Rough figures, taken from calculations and perturbed at random.

Based on approximate hybrid DFT (HSE06), the 3D migration barrier for In hopping between interstitial positions in zinc sulfide ZnS (F-43m, zinc-blende, +1 charge state) is estimated at about 0.33 eV.
[approximate DFT (r2SCAN)] The E(impurity at interface) − E(impurity in bulk Si) for a substitutional As impurity (Ge or Si site) at the Si0.5Ge0.5-on-Si(001) interface (1.69×10¹⁴/cm²) (remark: the alloy is an ordered stand-in) is 0.07 eV.
Applied to W hopping between interstitial positions in SiC (P63mc, 4H, neutral), approximate DFT (r2SCAN) gives the upper bound on the 3D migration barrier as about 3.3 eV.
The approximate DFT (r2SCAN) diffusivity activation energy E_A for vacancy-assisted diffusion of substitutional Sn on Ta sites in Ta (Im-3m, bcc) is about 3.73 eV.
Approximate PBE0 puts the binding energy of the complex (positive if bound) for Hf_Ge^× + Y_Ge′ → (Hf_Ge-Y_Ge)′ for Hf on Ge's site next to Y on Ge's site in α-quartz GeO2 (P3121) (remark: Hf_Ge–Y_Ge(-1) is lower with its parts further apart; Y_Ge can rearrange into a lower defect) at about -0.06 eV.
Property: E_v(bottom layer) - E_v(top layer); system: ZrSSe on WTeS (remark: this method failed a lab check: barrier for holes); approximate r²SCAN+rVV10 with HSE06 band edges value: about 0.41 eV.
If approximate PBE0 is used for the complex formed by an In-on-Sn substitution and an In-on-Sn substitution (In_Sn–In_Sn) in rutile SnO2, the resulting binding energy of the complex (positive if bound) for In_Sn′ + In_Sn′ → (In_Sn-In_Sn)′′ is 0.09 eV.
Turning to a tetragonal TaAs(103) contact on orthorhombic Sr2Ge(001) (remark: this method failed a lab check: a barrier's change between two metals on one substrate), the approximate r²SCAN+rVV10 with HSE06 band edges E_F − E_v at the interface amounts to 0.25 eV.
System: Se_Ge or Se_Si at the Si0.5Ge0.5/Ge(001) heterointerface (0.78×10¹⁴/cm²) (remark: the alloy is an ordered stand-in); functional: approximate DFT (r2SCAN); E(impurity at interface) − E(impurity in bulk Ge): about -0.14 eV.
